These calculated values have been blurred a little, so none is exact

hafnon (HfSiO4), empty Si lattice site directly beside one F atom in place of a host O atom / approximate HSE06 (remark: the host may rearrange around F_O–v_Si(+2); a lower state of F_O–v_Si(+2) may be missing; F_O–v_Si can rearrange into a lower defect; v_Si(+1) can rearrange into a lower defect; the host may rearrange around v_Si(+1); v_Si can rearrange into a lower defect) / binding energy (positive if they attract) (F_O(+1) + v_Si(+1) → F_O–v_Si(+2)) 3.5 eV
wurtzite GaN (P63mc), Mn on Ga's site next to a vacancy of N / approximate HSE06 / complex binding energy, Mn_Ga(-1) + v_N(0) → Mn_Ga–v_N(-1) 1.02 eV
zinc-blende GaAs, Cu at a site normally held by Ga as a nearest neighbour of the H_i defect / approximate HSE06 / energy lowering upon pairing, Cu_Ga(-1) + H_i(+1) → Cu_Ga–H_i(0) 1.28 eV
hexagonal La2O3, complex of a single Ge atom replacing La and the Hf_La substitutional defect at nearest-neighbour separation / approximate HSE06 / association energy for Ge_La(+1) + Hf_La(+1) → Ge_La–Hf_La(+2) 0.53 eV
monoclinic ZrO2 (P21/c), nearest-neighbor pair of a vacancy on the O site and Hf at a Zr site / approximate HSE06 / binding energy for E_F pinned at the host's own trapped hole's level 0.14 eV
ZrSiO4 (I41/amd), Y_Zr substitutional defect paired with a single La atom replacing Zr at nearest-neighbour distance / approximate HSE06 (remark: a lower state of La_Zr–Y_Zr(+1) may be missing) / complex binding energy, La_Zr(+1) + Y_Zr(0) → La_Zr–Y_Zr(+1) -0.08 eV
HfO2 (Pca21), Al occupying one Hf site adjacent to substitutional Zr on the Hf site / approximate HSE06 / charge-conserving binding energy for Al_Hf(-1) + Zr_Hf(0) → Al_Hf–Zr_Hf(-1) 0.16 eV
β-Ga2O3, Fe_Ga-S_O complex / approximate HSE06 / energy lowering upon pairing, Fe_Ga(0) + S_O(+2) → Fe_Ga–S_O(+2) -0.16 eV
cubic Y2O3, Si_Y-V_Y complex / approximate HSE06 (remark: Si_Y–v_Y(+2) can rearrange into a lower defect; the host may rearrange around Si_Y–v_Y(+2); a lower state of Si_Y–v_Y(+2) may be missing; the host may rearrange around v_Y(+2); a lower state of v_Y(+2) may be missing) / binding energy for E_F pinned at the host's own trapped hole's level 0.38 eV
4H-SiC (P63mc), substitutional Be on the Si site next to Be at a site normally held by Si / approximate HSE06 (remark: Be_Si–Be_Si can rearrange into a lower defect) / binding energy when E_F lies at mid-gap -0.65 eV
alpha-Al2O3 (R-3c), complex of F substituting for O and F substituting for O at nearest-neighbour separation / approximate HSE06 / energy lowering upon pairing, F_O(-1) + F_O(+1) → F_O–F_O(0) 1.15 eV
diamond cubic Si (Fd-3m), P occupying one Si site immediately neighbouring As substituting for Si / approximate HSE06 / binding energy (positive if they attract) (As_Si(+1) + P_Si(+1) + 2 e⁻ → As_Si–P_Si(0)) 0.27 eV
Hf0.5Zr0.5O2 in hafnia's polar orthorhombic form, with Hf and Zr in alternate (001) planes, complex of a W atom occupying a Hf site and an extra, interstitial H atom / approximate HSE06 / defect-pair binding energy for W_Hf(-1) + H_i(-1) → W_Hf–H_i(-2) 0.65 eV
rock-salt MgO, vacancy of O next to a vacancy of O / approximate HSE06 / binding energy of the +4 complex -1.5 eV
rhombohedral LaAlO3, single O vacancy directly beside an empty Al lattice site / approximate HSE06 / complex binding energy, v_Al(-3) + v_O(+1) → v_Al–v_O(-2) 1.2 eV
α-quartz SiO2, Mg_Si-Cu_i pair / approximate HSE06 (remark: Mg_Si–Cu_i(+1) can rearrange into a lower defect; Mg_Si–Cu_i can rearrange into a lower defect; the host may rearrange around Mg_Si(0)) / complex binding energy for total charge +1 2.81 eV